Neither calculated nor measured, every value below is a machine-learned model's estimate of what the named method would find. Some random noise has been added.

The ML-r2SCAN interfacial segregation energy (energy at the preferred interface site, taking the semiconductor interior as zero) for Mg on the Si sublattice at the buried interface of Ag-covered Si(110) (remark: an idealized interface) is -2.6 eV.
For the binding energy (neutral pair relative to its separate neutral parts, positive if bound) of an extra Mn atom between lattice sites directly beside As on a host lattice site in silicon, ML-HSE06 yields 0.4 eV.
The entry for interstitial Hf next to Ba occupying one Si site in Si (Fd-3m) records the ML-HSE06 binding energy (neutral pair relative to its separate neutral parts, positive if bound) as 3.0 eV.
The ML-r2SCAN functional places the work of separation after relaxation for the RuAl(110)/YAlO3(100) (orthorhombic perovskite structure) interface after the addition of 2.6 atoms of N per square nanometre (remark: not checked against measurements) at 1.35 J/m².
Our ML-r2SCAN estimate of the segregation energy per atom (most stable interface position minus a position inside the semiconductor) for the Sc interstitial at the boundary between SiGe(001) and a film of VRh3 (relaxed from COD 1523066) (remark: an idealized interface) is about -3.5 eV.
Using ML-r2SCAN, we find that the interfacial work of separation for Ta(110) on AlF3(10-10) (rhombohedral trifluoride structure) with 3/4 ML of Ti between them (remark: not checked against measurements) is 1.3 J/m2.
According to ML-r2SCAN+rVV10, the relaxed separation work (lower of the values for leaving the impurity on the film or on the substrate) for CuPd(110) on tugarinovite-type WO2(100) with 6.3 atoms of F per square nanometre where the two meet (remark: this method has passed no lab check, and failed one on pairs that react) equals 0.7 J/m².
The ML-r2SCAN value of the segregation energy (dopant energy at the best interface site minus that inside the semiconductor) for N occupying one Si site at the buried interface of Cd-covered SiGe(110) (remark: an idealized interface) is -1.6 eV.
Question: For an interstitial Cl atom directly beside Al occupying one Ge site in germanium, what is the binding energy (cost of moving the two defects far apart, all species neutral) in ML-HSE06? Answer: 0.94 eV.
For the Au(111)/B-ended rhenium diboride-type ReB2(0001) stack with a sheet density of 9.8e14 N atoms per cm² between the layers (remark: this method has passed no lab check, and failed one on pairs that react), the relaxed work of adhesion at the ML-r2SCAN+rVV10 level of theory is 0.1 J/m2.
The ML-HSE06 prediction for the defect-pair binding energy of the nearest-neighbour configuration of the B-on-Zn substitution and an interstitial Fe atom in zinc-blende ZnTe (remark: all defects neutral) is 2.47 eV.
The ML-r2SCAN bulk-to-interface transfer energy (dopant energy at the best interface site minus that in the semiconductor) for Te on the Si sublattice at the interface that Si(001) forms with CuSe2 (relaxed from COD 4105298) (remark: an idealized interface) is -1.15 eV.
ML-HSE06 defect-pair binding energy (all species neutral, positive for attraction) for a substitutional Li atom as a nearest neighbour of one Ru atom in an interstitial position in silicon: 2.7 eV.
The table lists the ML-HSE06 binding energy (neutral pair relative to its separate neutral parts, positive if bound) for a pair of adjacent defects in SiGe, ordered as zinc blende (the real alloy is random) comprising one Cu atom in an interstitial position and a single Bi atom replacing Ge as about 0.01 eV.
Evaluating the work of separation (relaxed separated slabs minus the joined interface, per unit area, with the impurity on its preferred side) for CuZn(110) bonded to MgO(110) (rock salt structure) with Mn at an areal density of 10.7 nm^-2 in between (remark: not checked against measurements) with ML-r2SCAN gives 2.3 J/m².
